ML estimates for materials that may not exist (not simulated directly).

TiSi2Ir (P42/mmc) by ML-DFT (r2SCAN) -> plasma frequency ωp 3.47 eV
trigonal Zr-Nb-Pd-Pt compound Zr5Nb5Pd3Pt2 (P3, trigonal) by ML-DFT (r2SCAN) -> plasma frequency ωp 2.41 eV
orthorhombic Sc-Mn-Al compound ScMnAl (Amm2, orthorhombic) by ML-DFT (r2SCAN) -> plasma frequency ωp 1.74 eV
tetragonal Sc-Hf-In compound Sc2HfIn9 (P4/mmm, tetragonal) by ML-DFT (r2SCAN) -> plasma frequency ωp 5.21 eV
orthorhombic SrAu3P (strontium gold phosphide) (Cmcm, orthorhombic) by ML-DFT (r2SCAN) -> plasma frequency ωp 3.72 eV
monoclinic Sm-Ag-Au compound Sm10AgAu (C2/m, monoclinic) by ML-DFT (r2SCAN) -> plasma frequency ωp 2.04 eV
orthorhombic Sc6Al2Fe7Co7Cu2 (Amm2, orthorhombic) by ML-DFT (r2SCAN) -> plasma frequency ωp 2.57 eV
hexagonal Dy-Ir-Al compound DyIr3Al2 (P6/mmm, hexagonal) by ML-DFT (r2SCAN) -> plasma frequency ωp 5.30 eV
tetragonal Ba4As8P4PdPt3 (I-4m2, tetragonal) by ML-DFT (r2SCAN) -> plasma frequency ωp 2.62 eV
cubic Y4Rh7Sb6 (yttrium rhodium antimonide) (Im-3m, cubic) by ML-DFT (r2SCAN) -> plasma frequency ωp 2.43 eV
Mg9ZrNb9Ga3 (I-42m) by ML-DFT (r2SCAN) -> plasma frequency ωp 2.53 eV
orthorhombic Zr-Ga-Fe-Pt compound Zr18Ga2FePt3 (Cmmm, orthorhombic) by ML-DFT (r2SCAN) -> plasma frequency ωp 2.38 eV